Machine-learning estimates, not calculations

Task: estimate the estimated HSE06 result for the Ba-on-Hf substitution next to Sc at a site normally held by Hf in ferroelectric orthorhombic HfO2.
Answer: fixed-charge binding energy for Ba_Hf(-2) + Sc_Hf(-1) → Ba_Hf–Sc_Hf(-3) -0.17 eV